Estimates from a network trained on simulations for known or invented materials (not simulated directly).

ML-r²SCAN+U shifted to the HSE06 gap run on orthorhombic RaMg7Fe8O20 (space group Pnma, #62) finished: direct absorption edge (α = 1 μm⁻¹) = 3.41 eV
ML-r²SCAN+rVV10 shifted to the HSE06 gap run on orthorhombic stannous selenide (SnSe) (space group Cmc21, #36) finished: direct absorption edge (α = 1 μm⁻¹) = 1.36 eV
ML-r²SCAN+U shifted to the HSE06 gap run on monoclinic Ba2CoAsO6 (space group P21/c, #14) finished: direct absorption edge (α = 1 μm⁻¹) = 2.98 eV
ML-r²SCAN+rVV10 shifted to the HSE06 gap run on orthorhombic SrAgScTe3 (space group Cmcm, #63) finished: direct absorption edge (α = 1 μm⁻¹) = 1.41 eV
ML-r²SCAN shifted to the HSE06 gap run on orthorhombic Rb4Zn2SnSi (space group Amm2, #38) finished: direct absorption edge (α = 1 μm⁻¹) = 1.26 eV
ML-r²SCAN+rVV10 shifted to the HSE06 gap run on Sc2IBr3 (space group C2/m) finished: direct absorption edge (α = 1 μm⁻¹) = 0.99 eV
ML-r²SCAN shifted to the HSE06 gap run on tetragonal Bi15GaV16O64 (space group I-4m2, #119) finished: direct absorption edge (α = 1 μm⁻¹) = 4.07 eV
ML-r²SCAN+rVV10 shifted to the HSE06 gap run on monoclinic K3LaAl2S6 (space group C2/m, #12) finished: direct absorption edge (α = 1 μm⁻¹) = 4.05 eV
ML-r²SCAN+rVV10 shifted to the HSE06 gap run on triclinic C26H24Cl6Ga2As2 (space group P-1, #2) finished: direct absorption edge (α = 1 μm⁻¹) = 4.26 eV
ML-r²SCAN+U shifted to the HSE06 gap run on orthorhombic Mg14CdNiO16 (space group Pmmm, #47) finished: direct absorption edge (α = 1 μm⁻¹) = 5.07 eV
ML-r²SCAN shifted to the HSE06 gap run on triclinic BeGeO3 (space group P-1, #2) finished: direct absorption edge (α = 1 μm⁻¹) = 5.94 eV
ML-r²SCAN+rVV10 shifted to the HSE06 gap run on tetragonal Sr3GaAgHg2Se7 (space group I-42m, #121) finished: direct absorption edge (α = 1 μm⁻¹) = 1.64 eV
ML-r²SCAN shifted to the HSE06 gap run on monoclinic Sr2La3PrF16 (space group C2, #5) finished: direct absorption edge (α = 1 μm⁻¹) = 9.15 eV
ML-r²SCAN+rVV10 shifted to the HSE06 gap run on C30H32Rh2O2S2Ta2 (space group P-1) finished: direct absorption edge (α = 1 μm⁻¹) = 2.73 eV
ML-r²SCAN+rVV10 shifted to the HSE06 gap run on cubic CsLiLa2H2S5 (space group P213, #198) finished: direct absorption edge (α = 1 μm⁻¹) = 3.77 eV
ML-r²SCAN+rVV10 shifted to the HSE06 gap run on tetragonal ErW(CN)8·4H2O (space group P4/nmm, #129) finished: direct absorption edge (α = 1 μm⁻¹) = 2.25 eV